Values estimated by a neural network for real and hypothetical materials.

We ran ML-hybrid DFT (HSE06) on Mg5Ag5Au5Se6S9 (C2/c) and found that its clamped-ion dielectric permittivity ε(∞) is 7.41. When Sb2Zr2O7 (P-1) is calculated with ML-DFT (r2SCAN), the electronic dielectric permittivity ε$_{el}$ (r2SCAN meta-GGA) is 4.91. We ran ML-HSE06, on the structure from r2SCAN+rVV10 on MgIn$_2$Ge$_3$Te$_2$ (#5) and found that its clamped-ion dielectric permittivity ε(∞) is 11.4. We ran ML-hybrid DFT (HSE06) on disodium selenide (Na$_2$Se) (#225) and found that its clamped-ion dielectric permittivity ε(∞) is 3.50. We ran ML-DFT (r2SCAN) on Tl$_3$YS$_3$ (#11) and found that its electronic dielectric permittivity ε$_{el}$ (r2SCAN meta-GGA) is 7.23. When BaNiSi2O6 (C2/c) is calculated with ML-r2SCAN+U and HSE06, the clamped-ion dielectric permittivity ε(∞) is 3.07. When Ce$_3$Cu$_3$Sb$_4$ (#220) is calculated with ML-DFT (r2SCAN), the electronic dielectric permittivity ε$_{el}$ (r2SCAN meta-GGA) is 22.7. We ran ML-DFT (r2SCAN) on bismuth orthoniobate (BiNbO$_4$) (#15) and found that its electronic dielectric permittivity ε$_{el}$ (r2SCAN meta-GGA) is 6.10. When FeRu(BO$_3$)$_2$ (#148) is calculated with ML-hybrid DFT (HSE06), the clamped-ion dielectric permittivity ε(∞) is 4.82. When nickel(II) metavanadate (NiV$_2$O$_6$) (#86) is calculated with ML-HSE06, on the structure from r2SCAN+U, the clamped-ion dielectric permittivity ε(∞) is 4.96. When LaMg$_3$P$_3$ (#148) is calculated with ML-hybrid DFT (HSE06), the clamped-ion dielectric permittivity ε(∞) is 7.91. We ran ML-hybrid DFT (HSE06) on Sn$_2$As$_2$Te$_6$ (#7) and found that its clamped-ion dielectric permittivity ε(∞) is 18.6. When ScAl(BO$_3$)$_2$ (#148) is calculated with ML-DFT (r2SCAN), the electronic dielectric permittivity ε$_{el}$ (r2SCAN meta-GGA) is 3.37. When Bi2BeO4 (Fddd) is calculated with ML-B3LYP, the clamped-ion dielectric permittivity ε(∞) is 5.53. We ran ML-hybrid DFT (HSE06) on BaAuSeF (Cmme) and found that its clamped-ion dielectric permittivity ε(∞) is 5.16. We ran ML-hybrid DFT (HSE06) on RbBi$_4$AuSe$_{10}$ (#92) and found that its clamped-ion dielectric permittivity ε(∞) is 10.5.